Estimates for ideal, clean interfaces

{"compound": "Pnma Sr2Ge(100)/Pcca BiGaO3(100) stack", "method": "ML-predicted r²SCAN+rVV10", "work of separation [J m-2]": 1.5}
{"compound": "Pbam Ru5Si3(010)/Fd-3m NdPt2(110) stack", "method": "ML-predicted r²SCAN+rVV10", "work of separation [J m-2]": 4}
{"compound": "Cmcm CrB(010)/P-6m2 LiPd(10-10) stack", "method": "ML-predicted r²SCAN+rVV10", "work of separation [J m-2]": 3.4}
{"compound": "Fd-3m LiZn(110)/P4132 Nb3Al2C(110) stack", "method": "ML-predicted r²SCAN+rVV10", "work of separation [J m-2]": 2.7}
{"compound": "I4/mcm Mo5Si3(100)/Fm-3m Pb(100) stack", "method": "ML-predicted r²SCAN+rVV10", "work of separation [J m-2]": 2.3}
{"compound": "P-62m TaN(10-11) on Cmcm NaAlF4(010)", "method": "ML-predicted r²SCAN+rVV10", "remark": "this method failed a lab check: work of separation", "work of separation [J m-2]": 0.4}
{"compound": "Pmmn Ag3Sn(021)/I4/m Hf5Te4(110) stack", "method": "ML-predicted r²SCAN+rVV10", "work of separation [J m-2]": 1.1}
{"compound": "Pm-3m PdCu3(110)/Cmcm Fe3Al2Si4(010) stack", "method": "ML-predicted r²SCAN+rVV10", "work of separation [J m-2]": 4}